formula  space group  system  theory  remark  result
PdSn deposited on F-terminated diamond (111)  -  -  ML-r2SCAN with HSE06 band edges  this method failed a lab check  Schottky barrier height for electrons 0.83 eV
CaBa on amorphous SiO2  -  -  ML-r²SCAN  a learned potential made the glass; this method failed a lab check  effective work function 2.85 eV
CuSb2S4  Fd-3m  -  ML-r2SCAN+rVV10  -  estimated band gap 0.00 eV
(001)-oriented Sn₄OSe₃ surface  Pmn2₁  -  ML-r²SCAN  -  valence band maximum below the vacuum level 4.63 eV
Mg₄Sc₉Ir₉Ru₂  Imm2  -  ML-r²SCAN  -  E_f -0.81 eV per atom
AlGaN (43.75% Al)/CdZnO (25% Cd) (substrate: ZnO(0001))  -  -  ML-HSE06 + spin-orbit coupling  this method failed a lab check  Ec(Cd₀.₂₅Zn₀.₇₅O) - Ec(Al₀.₄₃₇₅Ga₀.₅₆₂₅N) -1.33 eV
fcc platinum  -  dilute solid solution of iron  ML-r²SCAN  -  heat of solution with respect to the pure elemental solute -1.36 eV
MgSiTeO₆  P3̄1c  -  ML-r²SCAN  -  E_f -2.15 eV per atom
Ca₄FeS₂O₃  P1̄  -  ML-r²SCAN  -  estimated band gap 0.96 eV
In in the Au matrix (T = 500 K)  -  -  ML-r²SCAN  -  grain-boundary segregation free energy ΔG_seg -0.26 eV
NaZn2InTe4  Pmn21  -  ML-r2SCAN+rVV10  -  average electron effective mass 0.159 m_0
actinium iodide  P6₃/m  -  ML-r2SCAN+rVV10  -  E_f -1.85 eV per atom
Ba₂Ti₁₅AgRuPtO₃₈  P2₁  -  ML-r2SCAN, quasi-harmonic to first order  -  average linear CTE at 300 K (r2SCAN) 7.0 ppm/K
PbTiO₃/Ca₀.₅Pb₀.₅Hf₀.₅Ti₀.₅O₃ (substrate: KNbO₃(001))  -  -  an ML model of a dielectric-dependent hybrid + spin-orbit coupling  this method failed a lab check  Ev(PbTiO₃) - Ev(Ca₀.₅Pb₀.₅Hf₀.₅Ti₀.₅O₃) -0.06 eV
orthorhombic Cu₂SnTe₃ (010)/trigonal SiO₂ (011̄1) interface, lattice match 4  -  -  ML-r2SCAN+rVV10 with HSE06 band edges  this method failed a lab check  Schottky barrier height for electrons 3.76 eV
HfSiS contact to HfS₂ monolayer  -  -  ML-r2SCAN+rVV10 with HSE06 band edges  this method failed a lab check  Schottky barrier height for electrons 0.25 eV
(110)-oriented SrBe₂Al₂N₄ surface  P4/m  -  ML-r²SCAN  -  surface energy per unit area 1.41 J m-2
(001)-oriented BaBeSe₂ surface  P4̄m2  -  ML-r2SCAN+rVV10  -  valence band maximum below the vacuum level 3.46 eV
(103)-oriented Zr₂Pt surface  I4/mmm  -  ML-r²SCAN  -  surface energy per unit area 1.68 J m-2
La₆AuIn  I4/mmm  -  ML-r²SCAN  -  estimated band gap 0.00 eV
(101)-oriented S12A7 surface  I4̄  -  ML-r2SCAN+rVV10  -  valence band maximum below the vacuum level 4.21 eV
MnFeSn2O6  Cm  -  ML-r2SCAN+U  -  bulk modulus K 151 GPa
ScRh₃ deposited on F-terminated diamond (110)  -  -  ML-r²SCAN  -  interfacial energy -3.61 J m-2
Zr₀.₄₅Si₀.₃₁Al₀.₂₄O₁.₈₈ glass  -  -  ML-r2SCAN+rVV10  a learned potential made the glass  per-atom formation energy -3.31 eV per atom